Machine-learning estimates, not calculations

Within ML-predicted r2SCAN+rVV10, I4/mcm CoSn2(101) on Pnma SrH2(011) (remark: this method failed a lab check: work of separation) is found to have a work of separation of 1.07 J/m².
Within ML-predicted r2SCAN+rVV10, the cubic YZn(110)/orthorhombic Zn2SnO4(100) [spinel (110)] interface (remark: this method failed a lab check: work of separation) is found to have a work of separation of 3.11 J/m².
the rhombohedral RbLuO2(0001)/orthorhombic SrGd2O4(100) interface was studied in ML-predicted r2SCAN+rVV10, where its work of separation equals 1.22 J/m².
Within ML-predicted r2SCAN+rVV10, K(110) on CaTiO3(100) (orthorhombic perovskite structure) (remark: this method failed a lab check: a work of adhesion's change between two substrates) is found to have a work of separation of 0.71 J/m².